Estimated by a model fitted to DFT

At the ML-predicted r2SCAN+rVV10 level, Imm2 Cu2SnTe3(101) on P63/mmc Mg(0001) shows a work of separation per unit area of 0.91 J/m^2.

According to ML-predicted r2SCAN+rVV10, Pnma Ni2Si(001) on Cmc21 Ge2ON2(110) (remark: this method failed a lab check: work of separation) has a work of separation per unit area of 2.63 J/m^2.